Surrogate-model predictions:

According to ML-r2SCAN+U, Mg2LaMn2O7 (I4mm) has an estimated electronic band gap of 0.00 eV.
At the ML-HSE level, MgY2O4 (Pnma) shows an ion-clamped dielectric constant of 3.32.
According to ML-r2SCAN+rVV10 with HSE06 band edges, ZnSiO3(100) contacted by Pt(110) (remark: this method failed a lab check) has a Schottky barrier Φn of 2.64 eV.
According to ML-r2SCAN+rVV10, amorphous Bi-S-Fe-As (38 at.% S, 13 at.% Fe and 5 at.% As, balance Bi) (remark: a learned potential made the glass) has a Young's modulus E of 30.0 GPa.
At the ML-r²SCAN level, TiV2W5 (I4/mmm) shows a G of 72 GPa.
According to ML-r²SCAN, Cr4MnMgRaS9 (C2) has a CBM effective mass of 2.40 m_e.
According to ML-r²SCAN, amorphous Hf67Lu24Si9 oxide (remark: a learned potential made the glass) has a static dielectric constant of 16.4.
At the ML-r2SCAN+rVV10 with HSE06 band edges level, R-3m Bi(0001) on P-3m1 Ba5Ta4O15(0001) (remark: this method failed a lab check) shows a Schottky barrier Φn of 1.89 eV.
At the ML model of the study of a defect (r2SCAN+rVV10, against HSE06's band edges) level, H at an interstitial site in PbSBr (C2/m) (remark: further charges may be stable) shows a mid-gap defect formation energy in the most favourable chemical-potential limit of 1.15 eV.
According to ML-r²SCAN, a neutral Sr vacancy in SrMg2In (Cmcm) (Sr-rich) has a defect formation energy of 2.10 eV.
According to ML-r2SCAN+rVV10, HgAgBr3(011) surface (P21/m) has an ionization potential of 6.51 eV.
At the ML-r2SCAN+rVV10 level, the monolayer ZrS3/Td-MoTe2 interface shows an energy per unit area to separate the interface into unrelaxed slabs of 0.29 J/m^2.
According to ML-r2SCAN+rVV10, GaCdAgSe3 (Cm) (remark: without LO-TO splitting) has a highest Γ-point phonon frequency of 262 cm^-1.
At the ML-r2SCAN+rVV10 level, GeAsSe in bilayer form (remark: this method failed a lab check) shows a reversible work of separation per unit interface area of 0.272 J/m^2.
At the ML-r2SCAN+rVV10 level, Bi2SeS2 in bilayer form (remark: this method failed a lab check) shows a reversible work of separation per unit interface area of 0.273 J/m^2.
According to ML-r²SCAN, a neutral Cu vacancy defect in Ta7Cu3O19 (P63/m) (Cu-rich) has a defect formation energy of -0.01 eV.